Crystal, Space group, Method, Average electron effective mass [m_0]
KTlHfTe3, P21/m, ML-r²SCAN+rVV10, 0.68
TlAg3S2, P-6m2, ML-r2SCAN, 0.30
Sn3Hf2O9F2, C2/c, "ML-r²SCAN+rVV10, without spin-orbit coupling, over all directions", 0.41
RbAgCaCl4, P21/m, ML-r²SCAN+rVV10, 0.50
AgBa3TaO6, R-3c, ML-r2SCAN, 0.79
RaSe2, P6_3/mmc, "ML-HSE06 with spin-orbit coupling where it matters, over all directions", 0.43
RbTeOF3, P4_2/n, ML-r2SCAN, 1.76
KZn4SbSe7, P6_3mc, ML-r2SCAN, 0.206
Ba20H20N6NiO10, P-1, ML-r²SCAN+rVV10, 2.62
Ag4Mo5O17, P-1, ML-r²SCAN+U, 5.1
Cs2Rb2MnSnHg2S8, P2_1/c, ML-r²SCAN+rVV10, 5.7
B7H7CuNbNO, P2_12_12_1, ML-r²SCAN+rVV10, 3.9
CsTi3AgMoCl15, P312, ML-r²SCAN+U+rVV10, 13.6
Cu3VS3Se, R3m, ML-r2SCAN, 2.62
Sr2MgV2O8·2H2O, P-1, ML-r2SCAN, 6.8
KCu2TaO4, P6_3mc, ML-r²SCAN+rVV10, 0.85
CsSb4F13, I-4, ML-r2SCAN, 2.17
RbTl3Br4, Cmmm, ML-r²SCAN+rVV10, 0.38
PbVMoO6, P1, ML-r²SCAN+U, 4.4
KSr2NbO5, Immm, ML-r2SCAN, 1.48
AlNb2O6F, Imma, "ML-HSE06 with spin-orbit coupling where it matters, over all directions", 0.86
ordered Mg0.125Hg0.875Te0.125Se0.875, P2_1/c, "ML-r²SCAN, over all directions", 0.061
BaTi2O4, I4_1/a, ML-r²SCAN+U, 2.33
CsNa2CoH6, Pnnm, ML-r2SCAN, 0.87